Estimated by a model fitted to DFT

Crystal  Space group  Case  Method  Migration barrier [eV]
TaC  Fm-3m  Cl migration by the vacancy mechanism, rock-salt, on Ta's site, paired with a vacancy of Ta  estimated r2SCAN  4.9
Ta  Im-3m  Ga migration by the vacancy mechanism, bcc, on Ta's site, paired with a vacancy of Ta  ML-estimated r2SCAN  0.95
ZrSiO4  I41/amd  Ni migration by the interstitial mechanism, zircon-type, charge +3  ML-HSE06  0.59
SnO2  P42/mnm  Cd migration by the interstitial mechanism, rutile, charge +2  ML-predicted HSE06  0.2
Sc2O3  Ia-3  vanadium migration by the interstitial mechanism, bixbyite, charge 0  surrogate r2SCAN  1.76
HfSiO4  I41/amd  Fe migration by the interstitial mechanism, zircon-type, charge +2  ML-r2SCAN  0.67
Si  Fd-3m  W migration by the vacancy mechanism, diamond-cubic, on Si's site, paired with a vacancy of Si, charge +2  ML-r2SCAN  1.95
ZnSe  F-43m  S migration by the vacancy mechanism, zinc-blende, on Se's site, paired with a vacancy of Se, charge 0  surrogate r2SCAN  2.22